# Predictions of a model fitted to DFT

Calculations on PtAs2(110) contacted by Fe3Al2Si4(010) with ML-r2SCAN+rVV10 with HSE06 band edges (remark: this method failed a lab check) yield an electron barrier of 0.34 eV.

With ML-r2SCAN+rVV10 with HSE06 band edges, we obtain for SiGe(110) contacted by Rh(100) (remark: this method failed a lab check) an electron barrier of 0.79 eV.

Calculations on MgGeAs2(110) contacted by hexagonal C(0001) with ML-r2SCAN+rVV10 with HSE06 band edges (remark: this method failed a lab check) yield an electron barrier of 0.79 eV.

With ML-r2SCAN+rVV10 with HSE06 band edges, we obtain for MgTi2O5(001) contacted by NbP(001) (remark: this method failed a lab check) an electron barrier of 0.56 eV.

Calculations on ferroelectric orthorhombic HfO2(100) contacted by PtTe(0001) with ML-r2SCAN+rVV10 with HSE06 band edges (remark: this method failed a lab check) yield an electron barrier of 2.46 eV.

Calculations on CaF2(111) contacted by Mo2N(100) with ML-r2SCAN+rVV10 with HSE06 band edges (remark: this method failed a lab check) yield an electron barrier of 2.68 eV.

Calculations on SrAl4O7(110) contacted by NbIr3(110) with ML-r2SCAN+rVV10 with HSE06 band edges (remark: this method failed a lab check) yield an electron barrier of 1.83 eV.

Calculations on ZnGa2O4(110) contacted by Zr(0001) with ML-r2SCAN+rVV10 with HSE06 band edges (remark: this method failed a lab check) yield an electron barrier of 0.29 eV.

With ML-r2SCAN+rVV10 with HSE06 band edges, we obtain for Si3Ge(112) [diamond structure (110)] contacted by Nb(110), coincidence cell 3 (remark: this method failed a lab check) an electron barrier of 0.35 eV.

With ML-r2SCAN+rVV10 with HSE06 band edges, we obtain for Zn2SnO4(001) [spinel (100)] contacted by ZrSi(111) (remark: this method failed a lab check) an electron barrier of 0.00 eV.

Calculations on tetragonal ZrO2(100) contacted by CuAu(001), coincidence cell 4 with ML-r2SCAN+rVV10 with HSE06 band edges (remark: this method failed a lab check) yield an electron barrier of 1.49 eV.

Calculations on AlAs(110) contacted by W2C(101) with ML-r2SCAN+rVV10 with HSE06 band edges (remark: this method failed a lab check) yield an electron barrier of 0.84 eV.

Calculations on WS2(0001) contacted by Ta2C(10-10) with ML-r2SCAN+rVV10 with HSE06 band edges (remark: this method failed a lab check) yield an electron barrier of 0.61 eV.

Calculations on Fm-3m HoS(100) on P63/mmc WSe2(0001) with ML-r2SCAN+rVV10 with HSE06 band edges (remark: this method failed a lab check; 4f levels left out) yield an electron barrier of 0.34 eV.

With ML-r2SCAN+rVV10 with HSE06 band edges, we obtain for Fm-3m NiSi2(111) on I4122 CdAs2(100) (remark: this method failed a lab check) an electron barrier of 0.17 eV.

Calculations on Sb2Te3(0001) contacted by TaAs(101) with ML-r2SCAN+rVV10 with HSE06 band edges (remark: this method failed a lab check) yield an electron barrier of -0.12 eV.

With ML-r2SCAN+rVV10 with HSE06 band edges, we obtain for Ga2SbP(001) [P-4m2] [zincblende (100)] contacted by Ti3AlC2(0001) (remark: this method failed a lab check) an electron barrier of 0.56 eV.

Calculations on P-3m1 NiTe2(0001) on Fm-3m BaTe(100) with ML-r2SCAN+rVV10 with HSE06 band edges (remark: this method failed a lab check) yield an electron barrier of 1.48 eV.

With ML-r2SCAN+rVV10 with HSE06 band edges, we obtain for Pm-3m ScAl3(110) on R-3m Ba2NF(10-14) (remark: this method failed a lab check) an electron barrier of 0.09 eV.

Calculations on ZrS2(0001) contacted by Tc(0001) with ML-r2SCAN+rVV10 with HSE06 band edges (remark: this method failed a lab check) yield an electron barrier of 0.20 eV.

With ML-r2SCAN+rVV10 with HSE06 band edges, we obtain for AlF3(01-12) contacted by HfSiS(001), coincidence cell 4 (remark: this method failed a lab check) an electron barrier of 1.98 eV.

Calculations on P4/mmm CuAu(001) on I4/mmm Ba3In2O6(001) with ML-r2SCAN+rVV10 with HSE06 band edges (remark: this method failed a lab check) yield an electron barrier of -0.31 eV.

Calculations on ZnRh2O4(100) contacted by Ni3Sn4(100) with ML-r2SCAN+rVV10 with HSE06 band edges (remark: this method failed a lab check) yield an electron barrier of 1.62 eV.

With ML-r2SCAN+rVV10 with HSE06 band edges, we obtain for I4/mmm Gd2BiO2(001) on Fd-3m Gd2Ti2O7(110) (remark: this method failed a lab check; 4f levels left out) an electron barrier of 0.40 eV.

Calculations on Cu3TaSe4(110) contacted by SmRh(111) with ML-r2SCAN+rVV10 with HSE06 band edges (remark: this method failed a lab check; 4f levels left out) yield an electron barrier of 0.81 eV.

Calculations on P4/mmm CuAu(001) on R-3c Ga2O3(0001) with ML-r2SCAN+rVV10 with HSE06 band edges (remark: this method failed a lab check) yield an electron barrier of 1.00 eV.

Calculations on orthorhombic BaTiO3(100) contacted by hexagonal NbN(10-10) with ML-r2SCAN+rVV10 with HSE06 band edges (remark: this method failed a lab check) yield an electron barrier of 0.76 eV.

Calculations on RbSmO2(0001) contacted by Bi3Se4(0001) with ML-r2SCAN+rVV10 with HSE06 band edges (remark: this method failed a lab check; 4f levels left out) yield an electron barrier of 4.27 eV.

With ML-r2SCAN+rVV10 with HSE06 band edges, we obtain for InSe(0001) [P63/mmc] contacted by Zn(0001) (remark: this method failed a lab check) an electron barrier of -0.28 eV.

Calculations on Pm-3m CoGa(110) on P63/mmc LaSeF(0001) with ML-r2SCAN+rVV10 with HSE06 band edges (remark: this method failed a lab check) yield an electron barrier of 0.56 eV.

Calculations on Sr3P4(110) contacted by LaMg3(100) with ML-r2SCAN+rVV10 with HSE06 band edges (remark: this method failed a lab check) yield an electron barrier of 0.24 eV.

With ML-r2SCAN+rVV10 with HSE06 band edges, we obtain for Li2Te(111) contacted by δ-NbN(100), coincidence cell 2 (remark: this method failed a lab check) an electron barrier of 1.03 eV.